Estimates for ideal, clean interfaces

## ThO<sub>2</sub> (111) on top of NaLuS<sub>2</sub> (0001)
surrogate r2SCAN+rVV10 results
work of separation per unit area: 0.44 J/m²